TiAlN2(001) [P4/mmm] [rock salt (100)]/C(111) [Fd-3m] junction
functional: ML-r2SCAN+rVV10
remark: this method failed a lab check
work of separation: 5.26 J/m²